rhombohedral Ba$_{3}$AlN$_{3}$ [R-3], Al$_\text{i}$, under the most favorable growth conditions for the defect | ML-r2SCAN with HSE06 band edges (remark: further charges may be stable) | formation energy for E$_{F}$ in the middle of the band gap 1.30 eV
Zn2Ni3O8 [C2/m], Fe on Ni's site | an ML model of the study of a defect (r2SCAN, against HSE06's band edges) (remark: further charges may be stable) | defect formation energy for a midgap Fermi level, minimized over the allowed atomic chemical potentials 0.05 eV
monoclinic BaB$_{2}$S$_{4}$ [Cc], V$_\text{S}$, under the most favorable growth conditions for the defect | ML-r2SCAN with HSE06 band edges (remark: further charges may be stable) | formation energy for E$_{F}$ in the middle of the band gap 2.57 eV
rhombohedral Bi$_{3}$AlTe$_{6}$ [R-3m], I$_\text{Te}$, under the most favorable growth conditions for the defect | ML-r2SCAN+rVV10 with HSE06 band edges (remark: further charges may be stable) | formation energy for E$_{F}$ in the middle of the band gap 0.59 eV